Surrogate-model predictions

Q: What does surrogate r2SCAN+rVV10 give for CuAu(101) on ZnWO4(010) (wolframite structure) (remark: this method failed a lab check: a work of adhesion's change between two substrates)?
A: The interface separation energy is 0.76 J m⁻².

Task: estimate the surrogate r2SCAN+rVV10 result for the Ti₅Si₃ (101̄0)/TbMg (110) interface.
Answer: work of separation per unit area 2.68 J m⁻²

Q: What does surrogate r2SCAN+rVV10 give for the ZrB₁₂ (110)/NiSb₂ (010) interface?
A: The work of separation per unit area is 2.11 J m⁻².

Task: estimate the surrogate r2SCAN+rVV10 result for the FeNi₃ (110)/Li₂Se (110) interface (remark: this method failed a lab check: work of separation).
Answer: work of separation per unit area 1.36 J m⁻²

Q: What does surrogate r2SCAN+rVV10 give for the ScPtSb (110)/GaSb (110) interface?
A: The work of separation per unit area is 1.87 J m⁻².

Task: estimate the surrogate r2SCAN+rVV10 result for Im-3m Na(111) on F-43m BeSe(110) (remark: this method failed a lab check: work of separation).
Answer: work of separation per unit area 0.56 J m⁻²

Task: estimate the surrogate r2SCAN+rVV10 result for the TlAgTe (001)/BaMg₂Sb₂ (101̄1) interface.
Answer: work of separation per unit area 0.67 J m⁻²

Task: estimate the surrogate r2SCAN+rVV10 result for the YIr₂ (110)/PtSn₂ (110) interface.
Answer: work of separation per unit area 2.91 J m⁻²

Q: What does surrogate r2SCAN+rVV10 give for the N-ended Ta₂N (112̄1) (ε-Fe2N type)–Ce (001) interface (remark: this method has passed no lab check, and failed one on pairs that react)?
A: The interface separation energy is 2.88 J m⁻².

Q: What does surrogate r2SCAN+rVV10 give for the Cr₃C₂ (001)/LiCoO₂ (101̄4) interface (remark: this method failed a lab check: work of separation)?
A: The work of separation per unit area is 3.51 J m⁻².

Q: What does surrogate r2SCAN+rVV10 give for Cmcm ScGe2(001) on Fm-3m Pt(100)?
A: The work of separation per unit area is 4.41 J m⁻².

Q: What does surrogate r2SCAN+rVV10 give for the NbO (100)/PtSb (101̄1) interface?
A: The work of separation per unit area is 3.31 J m⁻².

Q: What does surrogate r2SCAN+rVV10 give for the PdAs₂ (100)/PbSe (100) interface (remark: this method failed a lab check: work of separation)?
A: The work of separation per unit area is 0.86 J m⁻².

Q: What does surrogate r2SCAN+rVV10 give for the LaLuO₃ (111)/InAs (110) interface?
A: The work of separation per unit area is 0.59 J m⁻².

Q: What does surrogate r2SCAN+rVV10 give for the ScPt₃ (110)/IrO₂ (100) interface?
A: The work of separation per unit area is 3.18 J m⁻².

Q: What does surrogate r2SCAN+rVV10 give for the Ti₂AlN (0001)/Cu₃Al (100) interface?
A: The work of separation per unit area is 4.29 J m⁻².

Q: What does surrogate r2SCAN+rVV10 give for the NbIr (110)/SrAl₄O₇ (110) interface (remark: this method failed a lab check: work of separation)?
A: The work of separation per unit area is 2.57 J m⁻².

Task: estimate the surrogate r2SCAN+rVV10 result for the Os (101̄0)/TiH₂ (112) interface.
Answer: work of separation per unit area 3.74 J m⁻²

Task: estimate the surrogate r2SCAN+rVV10 result for the TaO₂ (110)/TaIr₃ (100) interface.
Answer: work of separation per unit area 2.87 J m⁻²

Q: What does surrogate r2SCAN+rVV10 give for the IrO₂ (110) (rutile type)–TiN (001) interface (remark: this method has passed no lab check, and failed one on pairs that react)?
A: The interface separation energy is 3.13 J m⁻².

Q: What does surrogate r2SCAN+rVV10 give for the Cs₂HgO₂ (001)/K₂MgH₄ (001) interface?
A: The work of separation per unit area is 0.21 J m⁻².

Q: What does surrogate r2SCAN+rVV10 give for the OsB₂ (210) (ruthenium diboride type)–Ga (010) interface (remark: this method has passed no lab check, and failed one on pairs that react)?
A: The interface separation energy is 2.44 J m⁻².

Q: What does surrogate r2SCAN+rVV10 give for Pm-3m FeRh(100) on I4/m Ga2Te5(121) (remark: this method failed a lab check: work of separation)?
A: The work of separation per unit area is 2.42 J m⁻².

Task: estimate the surrogate r2SCAN+rVV10 result for the NbAs (001)/ThP (100) interface.
Answer: work of separation per unit area 2.8 J m⁻²

Q: What does surrogate r2SCAN+rVV10 give for the PdCu₃ (100)/Ni₂Si (001) interface?
A: The work of separation per unit area is 3.6 J m⁻².

Q: What does surrogate r2SCAN+rVV10 give for the VRh₃ (100)/TaIr₃ (100) interface?
A: The work of separation per unit area is 7.12 J m⁻².

Task: estimate the surrogate r2SCAN+rVV10 result for the CoGa (110)/Cu₃NbSe₄ (110) interface (remark: this method failed a lab check: work of separation).
Answer: work of separation per unit area 1.07 J m⁻²

Task: estimate the surrogate r2SCAN+rVV10 result for P-1 HfZrO4(001) [baddeleyite (001)] on I4/mmm Ca2ZnN2(001).
Answer: work of separation per unit area 1.61 J m⁻²

Task: estimate the surrogate r2SCAN+rVV10 result for the SrMg₂Sb₂ (0001)/AlPO₄ (0001) interface.
Answer: work of separation per unit area 1.62 J m⁻²

Q: What does surrogate r2SCAN+rVV10 give for the Li₃Sb (100)/Ca₃PN (110) interface?
A: The work of separation per unit area is 1.18 J m⁻².

Task: estimate the surrogate r2SCAN+rVV10 result for Pnnm Pd2B(110) on I4/mmm NbPd3(101).
Answer: work of separation per unit area 3.78 J m⁻²

Q: What does surrogate r2SCAN+rVV10 give for Im-3m W(110) on Fm-3m ScSe(100)?
A: The work of separation per unit area is 2.09 J m⁻².